However they are worded, all statements below give machine-learned estimates of the named method's results, not calculations or measurements. Some random noise has been added.

Q: What is the ML-estimated HSE06 complex binding energy (sum of the two neutral formation energies minus that of the neutral pair) for one Ni atom in an interstitial position as a nearest neighbour of the Cr_i defect in Sc2O3? A: about 0.7 eV.
We report the ML-estimated HSE06 complex binding energy (sum of the two neutral formation energies minus that of the neutral pair) for the first-neighbour pair formed by one Ag atom in an interstitial position and interstitial Cu in GaP as 0.7 eV.
ML-estimated HSE06 neutral-pair binding energy for interstitial Pt adjacent to interstitial Cl in BN (F-43m): 4.46 eV.
With ML-estimated HSE06, the pairing energy (isolated neutral defects minus neutral pair, positive if bound) for the Ga monovacancy in wurtzite GaN after capturing the Pd interstitial is 7.3 eV.
